These calculated values have been blurred a little, so none is exact

Task: estimate the approximate HSE result for the tungsten-hafnium pair (W$_{\mathrm{In}}$–Hf$_{\mathrm{In}}$) in cubic indium sesquioxide.
Answer: E$_{bind}$ (Hf$_{\mathrm{In}}^{•}$ + W$_{\mathrm{In}}^{•••}$ + e⁻ ⇌ (Hf$_{\mathrm{In}}$-W$_{\mathrm{In}}$)$^{•••}$, > 0 is attractive) -0.62 eV

Q: What does approximate HSE give for Ge on La's site next to N on O's site in hexagonal La2O3 (P-3m1) (remark: Ge_La–N_O(+6) may not be converged; the host may rearrange around N_O(+5); N_O(+5) may not be converged)?
A: The E$_{bind}$ (Ge$_{\mathrm{La}}^{•}$ + N$_{\mathrm{O}}^{•••••}$ ⇌ (Ge$_{\mathrm{La}}$-N$_{\mathrm{O}}$)$^{••••••}$, > 0 is attractive) is 1.17 eV.

Q: What does approximate HSE give for the oxygen-aluminum pair (O$_{\mathrm{i}}$–Al$_{\mathrm{Si}}$) in 4H-carborundum (P6$_{3}$mc, no. 186)?
A: The E$_{bind}$ (Al$_{\mathrm{Si}}$′ + O$_{\mathrm{i}}^{•}$ ⇌ (Al$_{\mathrm{Si}}$-O$_{\mathrm{i}}$)$^{×}$, > 0 is attractive) is 1.09 eV.

Q: What does approximate HSE give for the silicon-manganese pair (Si$_{\mathrm{Ga}}$–Mn$_{\mathrm{Ga}}$) in gallium mononitride?
A: The E$_{bind}$ (p-type limit, E$_{F}$ = E$_{v}$, > 0 is attractive) is -0.69 eV.

Q: What does approximate HSE give for the hafnium-aluminum pair (Hf$_{\mathrm{Si}}$–Al$_{\mathrm{Si}}$) in alpha-quartz silicon(IV) oxide?
A: The E$_{bind}$ (neutral defects, > 0 is attractive) is -0.01 eV.

Task: estimate the approximate HSE result for Ca on Al's site next to Hf on Al's site in α-Al2O3 (R-3c).
Answer: E$_{bind}$ (Ca$_{\mathrm{Al}}$′ + Hf$_{\mathrm{Al}}^{•}$ ⇌ (Ca$_{\mathrm{Al}}$-Hf$_{\mathrm{Al}}$)$^{×}$, > 0 is attractive) 0.48 eV

Q: What does approximate HSE give for As on Ga's site next to In on Ga's site in zinc-blende GaAs (F-43m)?
A: The E$_{bind}$ (As$_{\mathrm{Ga}}^{•}$ + In$_{\mathrm{Ga}}^{×}$ ⇌ (As$_{\mathrm{Ga}}$-In$_{\mathrm{Ga}}$)$^{•}$, > 0 is attractive) is 0.18 eV.

Task: estimate the approximate HSE result for the tungsten-fluorine pair (W$_{\mathrm{In}}$–F$_{\mathrm{O}}$) in indium gallium zinc oxide (P2/m, no. 10) (alloy in an ordered configuration) (remark: F_O–W_In(+4) may not be converged; W_In(+3) may not be converged).
Answer: E$_{bind}$ (p-type limit, E$_{F}$ = E$_{v}$, > 0 is attractive) -0.89 eV

Q: What does approximate HSE give for Mg on Al's site next to O on N's site in wurtzite AlN (P63mc)?
A: The E$_{bind}$ (E$_{F}$ = E$_{v}$ + E$_{g}$/2, > 0 is attractive) is 0.97 eV.

Q: What does approximate HSE give for the tantalum-lutetium pair (Ta$_{\mathrm{Hf}}$–Lu$_{\mathrm{Hf}}$) in monoclinic hafnium dioxide (P2$_{1}$/c, no. 14)?
A: The E$_{bind}$ (Lu$_{\mathrm{Hf}}$′ + Ta$_{\mathrm{Hf}}^{×}$ ⇌ (Lu$_{\mathrm{Hf}}$-Ta$_{\mathrm{Hf}}$)′, > 0 is attractive) is 0.29 eV.

Q: What does approximate HSE give for the vacancy-selenium pair (V$_{\mathrm{Si}}$–Se$_{\mathrm{Si}}$) in elemental silicon?
A: The E$_{bind}$ (Se$_{\mathrm{Si}}^{•}$ + V$_{\mathrm{Si}}$′ ⇌ (Se$_{\mathrm{Si}}$-V$_{\mathrm{Si}}$)$^{×}$, > 0 is attractive) is 2.64 eV.

Task: estimate the approximate HSE result for the vacancy-fluorine pair (V$_{\mathrm{O}}$–F$_{\mathrm{O}}$) in monoclinic zirconium oxide (P2$_{1}$/c, no. 14).
Answer: E$_{bind}$ (F$_{\mathrm{O}}^{•}$ + V$_{\mathrm{O}}^{×}$ ⇌ (F$_{\mathrm{O}}$-V$_{\mathrm{O}}$)$^{•}$, > 0 is attractive) -0.11 eV